# Machine-learning estimates for real and hypothetical materials (not first-principles results)

When AgCu2TaS4 (I-42m) is calculated with ML-r2SCAN shifted to the HSE06 gap, the estimated optical absorption onset relative to E$_g$ is 0.33 eV.